compound; theory; remark; density [g/cm³]
a-Mg₁₇.₅Si₁₃.₈Al₉.₄O₅₉.₃; ML-r²SCAN+rVV10; a learned potential made the glass; 2.8